Machine-learned estimates follow: all values approximate what the named method would give, and none is a calculation or measurement. Some random noise has been added.

With the ML-predicted HSE06 functional, the total binding energy for a single NC2V defect in Si (Fd-3m) (remark: all defects neutral) works out to 3.3 eV.
The entry for Sc at an interstitial site placed at the amorphous Nb2O5-on-Si(001) interface (remark: an idealized interface; a learned potential made the glass) records the ML-predicted r2SCAN segregation energy per atom (most stable interface position minus a position inside the semiconductor) as -3.78 eV.
For a film of Cu(111) on zircon-type HfSiO4(101) with 8.0 atoms/nm² of S at the interface (remark: this method failed a lab check: a work of adhesion's change between two substrates), ML-predicted r2SCAN+rVV10 gives the relaxed work of adhesion as about 0.6 J/m2.
System: the complex formed when an extra Ni atom between lattice sites joins a vacancy whose nearest neighbours include one N in Si (Fd-3m); functional: ML-predicted HSE06; incremental binding energy (separate cluster and interstitial minus the combined complex, all neutral): 3.0 eV.
